Predictions of a model fitted to DFT for materials that may not exist

Hf3Zr2W4 (space group Immm) was studied in ML-r2SCAN, where its interband imaginary permittivity ε″ at 1 eV equals 38.0.
Within ML-r2SCAN, BaMn3Cu4Si2Rh3 (space group I-43m) is found to have an interband imaginary permittivity ε″ at 1 eV of 29.3.
Within ML-r2SCAN, CaRhP$_{2}$ (space group Pnma, no. 62) is found to have an interband imaginary permittivity ε″ at 1 eV of 13.6.
Within ML-r2SCAN, Y$_{3}$In$_{3}$CuPtAu (space group P$\bar{6}$, no. 174) is found to have an interband imaginary permittivity ε″ at 1 eV of 33.3.
Within ML-r2SCAN, FeCrNiPt (space group P4/mnc, no. 128) is found to have an interband imaginary permittivity ε″ at 1 eV of 36.5.
GaCo$_{2}$Ni (space group P4/mmm, no. 123) was studied in ML-r2SCAN, where its interband imaginary permittivity ε″ at 1 eV equals 39.6.
LaHf$_{2}$Cu$_{4}$Si$_{4}$ (space group Pm, no. 6) was studied in ML-r2SCAN, where its interband imaginary permittivity ε″ at 1 eV equals 24.4.
Within ML-r2SCAN, Ru$_{2}$AlCa$_{3}$ (space group P4/mmm, no. 123) is found to have an interband imaginary permittivity ε″ at 1 eV of 22.6.
Within ML-r²SCAN+rVV10, Sc3Te4 (space group I-43d) is found to have an interband imaginary permittivity ε″ at 1 eV of 5.34.
Within ML-r2SCAN, Hf$_{2}$ZrScNiAg (space group P$\bar{4}$2m, no. 111) is found to have an interband imaginary permittivity ε″ at 1 eV of 41.3.
Within ML-r2SCAN, In$_{3}$Pb$_{2}$ (space group P$\bar{3}$m1, no. 164) is found to have an interband imaginary permittivity ε″ at 1 eV of 61.
Pt2Ni4Sn3Ge (space group P-4m2) was studied in ML-r2SCAN, where its interband imaginary permittivity ε″ at 1 eV equals 28.3.
Within ML-r2SCAN, La$_{2}$Pd$_{3}$PtIn$_{4}$ (space group P$\bar{4}$m2, no. 115) is found to have an interband imaginary permittivity ε″ at 1 eV of 29.4.
Within ML-r2SCAN, LaZnSi3 (space group Cmmm) is found to have an interband imaginary permittivity ε″ at 1 eV of 41.5.
Within ML-r2SCAN, ZrSnMg2In2 (space group P-3m1) is found to have an interband imaginary permittivity ε″ at 1 eV of 35.6.
Y6HfLa8 (space group Fm-3m) was studied in ML-r2SCAN, where its interband imaginary permittivity ε″ at 1 eV equals 41.4.
Sc$_{3}$Cu (space group Pnma, no. 62) was studied in ML-r2SCAN, where its interband imaginary permittivity ε″ at 1 eV equals 35.4.
Ru$_{5}$Mo$_{4}$Mn (space group P4/mmm, no. 123) was studied in ML-r2SCAN, where its interband imaginary permittivity ε″ at 1 eV equals 58.
TiFe$_{2}$Zn$_{2}$ (space group Cmcm, no. 63) was studied in ML-r2SCAN, where its interband imaginary permittivity ε″ at 1 eV equals 33.6.
Within ML-r2SCAN, Pt3Te2 (space group C2/c) is found to have an interband imaginary permittivity ε″ at 1 eV of 41.0.
La$_{3}$HfSi$_{12}$Rh$_{18}$ (space group P$\bar{6}$m2, no. 187) was studied in ML-r2SCAN, where its interband imaginary permittivity ε″ at 1 eV equals 32.0.
Within ML-r2SCAN, Ba$_{2}$Sc$_{3}$Ga$_{5}$Ir$_{5}$Ru (space group Cm, no. 8) is found to have an interband imaginary permittivity ε″ at 1 eV of 31.2.
Within ML-r2SCAN, Cu$_{2}$TiAl (space group Fm$\bar{3}$m, no. 225) is found to have an interband imaginary permittivity ε″ at 1 eV of 19.4.
Y$_{2}$ScMg (space group P4mm, no. 99) was studied in ML-r2SCAN, where its interband imaginary permittivity ε″ at 1 eV equals 32.0.